orthorhombic lead lutetium copper telluride PbLuCuTe₃ (Cmcm, orthorhombic) / ML-r2SCAN / wavenumber of the highest-lying longitudinal polar phonon: 164 1/cm
hexagonal Mo₃O₆Se₂W (P-6m2, hexagonal) / ML-r2SCAN+rVV10 and r2SCAN / wavenumber of the highest-lying longitudinal polar phonon: 734 1/cm
SnGe2Se3S3 (R3) / ML-r2SCAN+rVV10 and r2SCAN / wavenumber of the highest-lying longitudinal polar phonon: 408 1/cm
orthorhombic lanthanum scandium niobium oxide La₂ScNb₃O₁₂ (P2₁2₁2, orthorhombic) / ML-r2SCAN and HSE06 / wavenumber of the highest-lying longitudinal polar phonon: 867 1/cm
Ag2MgSiSe2Te2 (C2) / ML-r2SCAN / wavenumber of the highest-lying longitudinal polar phonon: 412 1/cm
KY2CuSe4 (Cmcm) / ML-r2SCAN and HSE06 / wavenumber of the highest-lying longitudinal polar phonon: 243 1/cm
NaTbGeTe4 (P21) / ML-r2SCAN and r2SCAN+rVV10 / wavenumber of the highest-lying longitudinal polar phonon: 248 1/cm
triclinic As₂Er₂Li₂O₁₁Sr₂ (P-1, triclinic) / ML-r2SCAN / wavenumber of the highest-lying longitudinal polar phonon: 847 1/cm
monoclinic CdINa₄P₇ (Cm, monoclinic) / ML-r2SCAN and r2SCAN+rVV10 / wavenumber of the highest-lying longitudinal polar phonon: 471 1/cm
K2AcHfH2F7 (P-62m) / ML-r2SCAN / wavenumber of the highest-lying longitudinal polar phonon: 1502 1/cm
orthorhombic calcium cadmium antimonide Ca₂CdSb₂ (Cmc2₁, orthorhombic) / ML-r2SCAN+rVV10 and r2SCAN / wavenumber of the highest-lying longitudinal polar phonon: 221 1/cm
orthorhombic calcium magnesium hydride CaMgH₄ (Cmc2₁, orthorhombic) / ML-r2SCAN / wavenumber of the highest-lying longitudinal polar phonon: 1442 1/cm
Bi4Te3S3 (R3m) / ML-r2SCAN and r2SCAN+rVV10 / wavenumber of the highest-lying longitudinal polar phonon: 237 1/cm
rhombohedral O₆SeW (R-3, rhombohedral) / ML-r2SCAN / wavenumber of the highest-lying longitudinal polar phonon: 933 1/cm
hexagonal AsBrS₄Zn₃ (P6₃mc, hexagonal) / ML-r2SCAN+rVV10 and r2SCAN / wavenumber of the highest-lying longitudinal polar phonon: 399 1/cm
tetragonal silver chromate (I-42m, tetragonal) / ML-r2SCAN / wavenumber of the highest-lying longitudinal polar phonon: 917 1/cm